Machine-learning estimates, not calculations

ML-predicted HSE06 run on bulk 2H-WSe2, Lu on W's site next to Mo on W's site (remark: shallow levels aren't counted) finished: location of ε(0/-1) above the valence band edge = 0.34 eV
ML-predicted HSE06 run on bulk 2H-MoS2, Li substituting for Mo and the Mo monovacancy on neighbouring sites (remark: shallow levels aren't counted) finished: energy of the -2/-3 transition above the valence band top = 1.2 eV
surrogate HSE06 run on zinc-blende GaAs, cadmium at a gallium site next to copper at a gallium site (remark: shallow levels aren't counted) finished: transition level above valence band (0/-1) = 0.12 eV
ML-predicted HSE06 run on cuprite Cu2O, C on O's site next to N on O's site (remark: shallow levels aren't counted) finished: transition level above valence band (+1/0) = 0.54 eV
surrogate HSE06 run on α-Al2O3, Nb replacing an Al atom paired with substitutional P on the O sublattice (remark: shallow levels aren't counted) finished: -1/-2 level relative to the VBM = 7.52 eV
surrogate HSE06 run on 4H-SiC, Nb on Si's site next to interstitial Fe (remark: shallow levels aren't counted) finished: location of ε(0/-1) above the valence band edge = 2.68 eV
ML-estimated HSE06 run on rhombohedral LaAlO3, single H interstitial as a nearest neighbour of a single Mo atom replacing La (remark: shallow levels aren't counted) finished: -1/-2 charge-state transition energy above the VBM = 4.74 eV
ML-estimated HSE06 run on HfO2 in Pca21, first-neighbour pair formed by the Y_Hf substitutional defect and an extra K atom between lattice sites (remark: shallow levels aren't counted) finished: 0/-2 thermodynamic level (from VBM) = 5.75 eV
ML-HSE06 run on silicon, nearest-neighbour configuration of the V_Si defect and C at an interstitial site (remark: shallow levels aren't counted) finished: 0/-1 charge-state transition energy above the VBM = 0.93 eV
ML-predicted HSE06 run on cubic diamond (C), Pd_C-C_i complex (remark: shallow levels aren't counted) finished: +2/+1 level, VBM-referenced = 0.5 eV
estimated HSE06 run on cubic Sc2O3 in Ia-3, complex of substitutional Ge on the Sc site and the N_O substitutional defect at nearest-neighbour separation (remark: shallow levels aren't counted) finished: ε(+2/0) above the valence band maximum = 1.83 eV
surrogate HSE06 run on m-ZrO2, Ta on Zr's site next to interstitial Ni (remark: shallow levels aren't counted) finished: +1/0 thermodynamic level (from VBM) = 4.45 eV
estimated HSE06 run on α-quartz SiO2, Al in place of one Si atom paired with K at a Si site (remark: shallow levels aren't counted) finished: transition level above valence band (-3/-4) = 4.96 eV
ML-estimated HSE06 run on wurtzite ZnO in P63mc, Hf_Zn-C_i pair (remark: shallow levels aren't counted) finished: +2/+1 thermodynamic level (from VBM) = 2.34 eV
ML-HSE06 run on Si2N2O in Cmc21, nearest-neighbour pair of Mg occupying one Si site and substitutional Zn on the Si site (remark: shallow levels aren't counted) finished: energy of the -3/-4 transition above the valence band top = 3.52 eV
ML-HSE06 run on zinc-blende AlAs in F-43m, nearest-neighbor pair of a fluorine atom occupying an arsenic site and a carbon atom occupying an aluminum site (remark: shallow levels aren't counted) finished: energy of the +1/0 transition above the valence band top = 1.26 eV
surrogate HSE06 run on bulk 2H-WS2, Sr_W-Mn_i complex (remark: shallow levels aren't counted) finished: transition level above valence band (0/-1) = 1.45 eV
ML-estimated HSE06 run on crystalline InGaZnO4, with Ga and Zn ordered in rows, B on In's site next to a vacancy of In (remark: shallow levels aren't counted) finished: location of ε(-2/-3) above the valence band edge = 1.7 eV
ML-HSE06 run on 2H-AlN, one Ca atom in place of a host Al atom in the first coordination shell of In at a site normally held by Al (remark: shallow levels aren't counted) finished: 0/-1 level, VBM-referenced = 1.08 eV
estimated HSE06 run on α-quartz GeO2 in P3121, substitutional Ba on the Ge sublattice next to the Ge vacancy (remark: shallow levels aren't counted) finished: ε(-2/-3) above the valence band maximum = 4.57 eV
ML-estimated HSE06 run on wurtzite BeO, nearest-neighbour configuration of a single Si atom replacing Be and the Nb_Be substitutional defect (remark: shallow levels aren't counted) finished: ε(-4/-5) referenced to the valence band edge = 9.53 eV
surrogate HSE06 run on hexagonal La2O3, C_i defect as a nearest neighbour of substitutional Ga on the O site (remark: shallow levels aren't counted) finished: 0/-1 level, VBM-referenced = 3.32 eV
ML-estimated HSE06 run on bulk hexagonal BN, B on the N sublattice as a nearest neighbour of Sr on the B sublattice (remark: shallow levels aren't counted) finished: ε(+1/0) above the valence band maximum = 2.2 eV
ML-HSE06 run on anatase TiO2, nearest-neighbor pair of strontium replacing a titanium atom and niobium in place of one titanium atom (remark: shallow levels aren't counted) finished: ε(+2/+1) referenced to the valence band edge = 0.79 eV
ML-HSE06 run on sphalerite ZnSe, Ni at an interstitial site directly beside Na on the Zn sublattice (remark: shallow levels aren't counted) finished: thermodynamic charge transition level (0/-1) from the valence band = 1.46 eV
ML-HSE06 run on HfZrO4 in Pc, complex of an extra F atom between lattice sites and the Y_Zr substitutional defect at nearest-neighbour separation, an ordered alloy (remark: shallow levels aren't counted) finished: +1/0 level relative to the VBM = 0.67 eV
ML-estimated HSE06 run on diamond-cubic Ge in Fd-3m, single Li interstitial paired with the N interstitial at nearest-neighbour distance (remark: shallow levels aren't counted) finished: +1/0 level, VBM-referenced = 0.08 eV
estimated HSE06 run on wurtzite GaN, manganese at a gallium site paired with an extra, interstitial cobalt atom (remark: shallow levels aren't counted) finished: +3/+2 ionization level above the VBM = 0.04 eV
ML-estimated HSE06 run on β-Si3N4, Li interstitial immediately neighbouring the O_N substitutional defect (remark: shallow levels aren't counted) finished: energy of the +2/0 transition above the valence band top = 2.75 eV
surrogate HSE06 run on MgO in Fm-3m, iron atom occupying a magnesium site next to gallium in place of one magnesium atom (remark: shallow levels aren't counted) finished: ε(+3/+2) above the valence band maximum = 0.17 eV
estimated HSE06 run on tetragonal SrTiO3 in I4/mcm, nearest-neighbor pair of an iron interstitial and yttrium on the strontium site (remark: shallow levels aren't counted) finished: transition level for +2/+1 relative to the VBM = 3.24 eV